Surrogate-model predictions

compound	case	theory	remark	donor level (+1/0) above E_v [eV]
monoclinic HfO2	complex of W substituting for Hf and Cd substituting for Hf (W_{Hf}–Cd_{Hf})	estimated HSE06	shallow levels aren't counted	0.72